Compound & Symmetry & Case & Theory & Total energy change on exchanging the positions of two nearby atoms [eV] \\
\hline
orthorhombic BaSiN$_2$ & Pnma & Si and Ba on each other's sites, charge: 0 & ML-r2SCAN & 7.1 \\